Surrogate-model predictions

We ran surrogate hybrid DFT (HSE06) on vanadium (V, which isn't a vacancy) on Si's site next to interstitial vanadium (V, which isn't a vacancy) in 4H-SiC [P63mc] and found that its binding energy Eb ((vanadium_Si-vanadium_i) (q = 0) from vanadium_Si (q = -1) + vanadium_i (q = +1), positive = bound) is 1.78 eV.
When the Na_Al–Mg_Al complex in aluminum nitride is calculated with ML-estimated hybrid DFT (HSE06) (remark: shallow levels aren't counted), the E(+/0) - E_VBM is 0.35 eV.
When the Fe_i–Ba_Zr complex in HZO [Pc] (ordered mixed crystal) is calculated with ML-estimated hybrid DFT (HSE06), the binding energy Eb (neutral defects, positive = bound) is 4.26 eV.
We ran ML-predicted hybrid DFT (HSE06) on the O_i–S_N complex in beta-silicon nitride (remark: shallow levels aren't counted) and found that its E(+/-) - E_VBM is 1.75 eV.